Read every value below as a machine-learned estimate of what the stated method would give, not as a calculation or measurement. Some random noise has been added.

The binding energy (positive if they attract) (between neutral defects) that estimated HSE assigns to Hf<sub>i</sub>-Bi<sub>Si</sub> in diamond cubic elemental silicon (Fd-3m, #227) is 0.41 eV.
The entry for F on Ge's site next to Se on Ge's site in zinc-blende SiGe (F-43m, an ordered alloy) records the estimated HSE binding energy (energy released on pairing) for neutral defects as about 1.7 eV.
What does estimated r²SCAN give for the relaxed adhesion energy (work per area to split the interface, minimized over which surface keeps the impurity) of bismuth (0001) in contact with palladium silicide (0001) (Fe2P type) across an interface containing 5.5 atoms of fluorine per square nanometre (remark: not checked against measurements)? about 0.56 J/m^2.
[estimated HSE] The pair binding energy (energy cost of separating the pair) for neutral defects for the Cd-Ta pair (Cd$_\text{Si}$–Ta$_\text{i}$) in zinc-blende Si$_{0.5}$Ge$_{0.5}$ (F$\bar{4}$3m, cubic, compositionally ordered alloy) is 1.8 eV.
The binding energy E_b (neutral pair from neutral constituents, positive = bound) for substitutional Co neighboring substitutional Mg in diamond-cubic Ge, according to estimated HSE, is 0.86 eV.
Estimated HSE | the Cr_i-Sc_i associate in diamond cubic Si (Fd-3m) | binding energy (positive if bound) for neutral pair from neutral constituents | 0.8 eV
In this work, the relaxed separation work (lower of the values for leaving the impurity on the film or on the substrate) for a film of copper (111) on palladium silicide (0001) (Fe2P type) with boron at 1/4 monolayer coverage at the interface (remark: this method has passed no lab check, and failed one on pairs that react) at the estimated r2SCAN+rVV10 level is about 3.3 J/m^2.
With the estimated HSE functional, the complex binding energy (neutral defects, isolated defects minus complex) for the Clᵢ–Bi(As) center in zinc-blende BAs works out to 0.5 eV.
Property: attachment energy (one extra neutral interstitial joining a neutral cluster, positive if bound); system: the Mo_i defect bound to a complex of one vacancy and two Si on adjoining lattice sites in diamond-cubic Ge (Fd-3m); estimated HSE value: about 3.8 eV.
System: an Al-on-La substitution adjacent to a Cl-on-O substitution in hexagonal lanthanum sesquioxide; functional: estimated HSE; E_b (neutral defects, positive = bound): 0.64 eV.
For the zinc/silicon (110) interface with one tungsten atom in an interstitial position (remark: an idealized interface), the minimum segregation energy (interface minus semiconductor interior, at the most favourable site) expected from estimated r²SCAN is about -1.9 eV.
The complex binding energy (energy released on pairing) for neutral pair from neutral constituents obtained with estimated HSE for the (Va_O–B_i) defect complex in HfSiO4 (I41/amd) is 3.31 eV.
For the relaxed separation work (lower of the values for leaving the impurity on the film or on the substrate) of the interface between tin (100) and molybdenum dioxide (-101) (tugarinovite type) containing 1.0e15 nitrogen atoms per square centimetre (remark: this method has passed no lab check, and failed one on pairs that react), estimated r2SCAN+rVV10 yields 0.8 J/m^2.
For a system consisting of the Sn_Si substitutional defect at the a-Y2O3/silicon (100) interface (remark: an idealized interface; a learned potential made the glass), the estimated r²SCAN segregation energy per dopant atom is -0.38 eV.
